Estimates for ideal, clean interfaces

Formula	Method	Remark	Work of separation W$_{sep}$ [J m-2]
t-HfO$_{2}$ (100)/Sr$_{2}$PdO$_{3}$ (001) junction	ML-predicted r2SCAN+rVV10	-	1.78
MgAg (100)/ZnSb$_{2}$O$_{6}$ (100) junction	ML-predicted r2SCAN+rVV10	this method failed a lab check: work of separation	3.14
Ta$_{2}$N (0001)/Cs (100) junction	ML-predicted r2SCAN+rVV10	-	1.3
P4/nmm Ta2Se(001) on P63/mmc Mg(0001)	ML-predicted r2SCAN+rVV10	-	0.58